tetragonal cadmium selenochromite (space group P4/n, tetragonal) by ML-DD-r2SCANH with spin-orbit coupling => estimated band-gap energy 1.27 eV
tetragonal Y6AgIn2 (space group P4_2/mnm, tetragonal) by ML-r2SCAN meta-GGA => bulk modulus K 55 GPa
Ga30.8Al6.9Zn2.8O59.4 glass by ML-r2SCAN+rVV10 (remark: a learned potential made the glass) => dens. 4.91 g/cm3
triclinic LuCo3P4Ru3 (space group P1, triclinic) by ML-r2SCAN meta-GGA => free-carrier plasma frequency 1.84 eV
interface of strontium hafnate with Ba0.5Ca0.5HfO3, pseudomorphic on PbSnO3(001) by an ML model of a dielectric-dependent hybrid with spin–orbit coupling (remark: this method failed a lab check) => barrier height for holes going from SrHfO3 to Ba0.5Ca0.5HfO3 0.00 eV
amorphous SiO2/HfO2 stack with an oxide layer whose cations are 75% lanthanum and 25% calcium by ML-r2SCAN meta-GGA (remark: a learned potential made the glass; this method failed a lab check; the HfO2 is largely crystalline) => V_th shift -0.736 V
interface of β-Al1.25Ga0.75O3 with β-Al0.25In0.25Ga1.5O3, pseudomorphic on β-Al0.25Ga1.75O3(001) by an ML model of a dielectric-dependent hybrid with spin–orbit coupling (remark: this method failed a lab check) => barrier height for holes going from β-Al1.25Ga0.75O3 to β-Al0.25In0.25Ga1.5O3 -0.22 eV
trigonal LiAgAt2 (space group P3m1, trigonal), (11-23)-oriented surface by ML-r2SCAN+rVV10 => ionisation energy 5.72 eV
tetragonal Mg2Ni5ZnB2 (space group P4/mbm, tetragonal) by ML-r2SCAN meta-GGA => free-carrier plasma frequency 3.96 eV
tetragonal Ga12Cu3Ni12Ge7Pd5 (space group I4/mcm, tetragonal) by ML-r2SCAN meta-GGA => estimated band-gap energy 0.00 eV
amorphous Ge15Ag21Te64 by ML-r2SCAN+rVV10 (remark: a learned potential made the glass) => formation energy 0.05 eV atom⁻¹
orthorhombic lanthanum sulfobromide (space group Pbca, orthorhombic), neutral La-site vacancy, La-rich by ML-r2SCAN meta-GGA => E_form 9.52 eV